These calculated values have been blurred a little, so none is exact.

What does approximate hybrid DFT (HSE06) give for the binding energy of the complex (positive if bound) for C_B′ + C_B× -> (C_B–C_B)′ of a complex of a substitutional carbon impurity at the boron site and a substitutional carbon impurity at the boron site in hexagonal BN? 0.02 eV.
With exchange and correlation described by approximate HSE06 + spin-orbit coupling, the segregation energy relative to the bulk for Sb_Si at the a-Ti₀.₅₀Si₀.₅₀/Si contact (plane 2, site 1, 4 Si neighbours, sample 15) is about -0.62 eV.
Checked the approximate r2SCAN (VASP, relaxed, spin orbit: False) segregation energy relative to the bulk for In for Si in plane 2 (site 1, with 1 Hf and 4 Si as neighbours) at a contact of amorphous Hf0.50Si0.50 on Si, sample 3 and got -1.24 eV.
Using approximate DFT (r2SCAN), we find that the activation barrier for 3D migration (upper bound) for V_O-mediated F_O diffusion in monoclinic HfO₂ (triply positive) (remark: The guest and the vacancy have formal charges of one sign, so they may repel, and be kept together only by the definition) is 2.02 eV.
Checked the approximate hybrid DFT (HSE06) E_CBM - E(+2/+1) for an interstitial copper atom in monoclinic HfO₂ and got about 2.89 eV.
Property: binding energy of the complex (positive if bound) for neutral defects; system: a complex of a vacancy on the oxygen sublattice and a vacancy on the aluminum sublattice in theta-Al₂O₃; approximate hybrid DFT (HSE06) value: about 7.73 eV.
The value we adopt for the approximate hybrid DFT (HSE06) segregation energy from bulk Ge of interstitial fluorine at the interface of GaAs grown on (110)-oriented germanium (1.46×10¹⁴ atoms/cm²) is about -0.30 eV.
The approximate HSE06 + spin-orbit coupling value of the conduction band offset of In₀.₃₁₂₅Al₀.₆₈₇₅As₀.₀₆₂₅P₀.₉₃₇₅ with respect to GaAs for GaAs/In0.3125Al0.6875As0.0625P0.9375 on GaAs(001) is about -0.10 eV.
The approximate DFT (r2SCAN) number for the binding energy of the complex (positive if bound) for Zn_Ga′ + V_P× -> (Zn_Ga–V_P)′ of a complex of a vacancy on the phosphorus sublattice and a substitutional zinc impurity at the gallium site in zinc-blende GaP (F4̄3m) (remark: v_P can rearrange into a lower defect) is 0.71 eV.
Density functional theory with approximate r2SCAN with HSE06 band edges puts the n-type barrier height for RuGa on α-Ga2O3(0001) (remark: this method failed its lab check) at about 0.6 eV.
The approximate hybrid DFT (HSE06) data give the binding energy of the complex (positive if bound) for Au_Si′ + P_Si• + e⁻ -> (Au_Si–P_Si)′ for a complex of a phosphorus substitutional and a gold substitutional in diamond cubic Si (Fd3̄m) as about 0.88 eV.
Method: approximate hybrid DFT (HSE06); property: E(+1/0) - E_VBM; structure: a complex of a substitutional fluorine impurity at the oxygen site and a substitutional calcium impurity at the lanthanum site in rhombohedral perovskite AlLaO₃; value: about 0.48 eV.
Method: approximate DFT (r2SCAN); property: energy at the Ga site in the second atomic layer of Al₀.₂₅Ga₀.₇₅N relative to the main interface site; structure: Sc_Al or Sc_Ga at the Al₀.₂₅Ga₀.₇₅N/GaN(0001) interface (2.85×10¹⁴ atoms/cm²); value: 0.06 eV.
Evaluating the segregation energy from bulk Si for substitutional N on Ge or Si sites at the Si/Si₀.₇₅Ge₀.₂₅(001) heterointerface (1.66×10¹⁴ atoms/cm²) (remark: another sort of site lies lower; the alloy is an ordered stand-in; a nearly equal site gives another shift) with approximate hybrid DFT (HSE06) gives -0.06 eV.
Entry for Lu on Hf's site next to Ti on Hf's site in monoclinic HfO2 (P21/c): approximate hybrid DFT (HSE06) binding energy of the complex (positive if bound) for Lu_Hf′ + Ti_Hf′ -> (Lu_Hf–Ti_Hf)′′ = -0.33 eV.
For a complex of a vacancy on the indium sublattice and a substitutional hafnium impurity at the indium site in GaInO₄Zn (P2/m, ordered alloy) (remark: the host may rearrange around Hf_In–v_In(+1); Hf_In–v_In can rearrange into a lower defect; the host may rearrange around v_In(0)), the binding energy of the complex (positive if bound) for Hf_In• + V_In× -> (Hf_In–V_In)• at the approximate DFT (r2SCAN) level of theory is about 1.0 eV.
